Surrogate-model predictions

CoSi(111) on a MgB₂(10-10) substrate was studied in estimated r²SCAN+rVV10, where its work of interfacial separation equals 4.32 J/m2.
Cr₃C(001) on a TiS₃(001) substrate was studied in estimated r²SCAN+rVV10 (remark: this method failed a lab check: work of separation), where its work of interfacial separation equals 4.74 J/m2.
FeAl₆(111) on a SrSe(100) substrate was studied in estimated r²SCAN+rVV10 (remark: this method failed a lab check: work of separation), where its work of interfacial separation equals 0.56 J/m2.
Within estimated r²SCAN+rVV10, TmAu(100) on a Sr₃BiN(110) substrate (remark: this method failed a lab check: work of separation) is found to have a work of interfacial separation of 1.24 J/m2.
Within estimated r²SCAN+rVV10, ThN(100) on an AgIn₅Se₈(001) substrate (remark: this method failed a lab check: work of separation) is found to have a work of interfacial separation of 1.52 J/m2.
Within estimated r²SCAN+rVV10, Cr₃C₂(001) on a CdGeAs₂(101) substrate (remark: this method failed a lab check: work of separation) is found to have a work of interfacial separation of 2.33 J/m2.
NiB(111) on an InGaP₂(001) [zincblende (100)] substrate was studied in estimated r²SCAN+rVV10 (remark: this method failed a lab check: work of separation), where its work of interfacial separation equals 1.32 J/m2.
Within estimated r²SCAN+rVV10, LaCd(111) on a NdMg₂(111) substrate is found to have a work of interfacial separation of 1.79 J/m2.
CaSe(100) on an YCuO₂(11-20) substrate was studied in estimated r²SCAN+rVV10, where its work of interfacial separation equals 0.97 J/m2.
Within estimated r²SCAN+rVV10, Au(111) on TaN-ended Ta2N(11−21) (ε-Fe2N structure) (remark: this method has passed no lab check, and failed one on pairs that react) is found to have a work of separation (WoS) of 3.12 J/m2.
Within estimated r²SCAN+rVV10, CsGeI₃(11-20) on a SiO₂(100) [P4₁2₁2] substrate is found to have a work of interfacial separation of 1.36 J/m2.
Within estimated r²SCAN+rVV10, BaS(100) on a RbDyO₂(0001) substrate is found to have a work of interfacial separation of 0.17 J/m2.